At the ML-r²SCAN level, Mg₃MnRh₃ (R-3m, #166) shows a maximum ρλ over the transport axes of 21 ×10⁻¹⁶ Ω m².